Estimates, from a fitted model

ML-estimated band-gap energy [eV]
Pn-3m Na2O0.96S0.04, 3.01
CaNd2Te4, 1.33
Tl8SiSe6, 1.07
BaLi2SiSe4, 3.21
CuB2Cl2O3, 3.10
Bi2MnSe1.2Te2.8, 0.16
Ag0.98Cu0.02CrSe2, 0.52
Ba2AgGe3, 0.33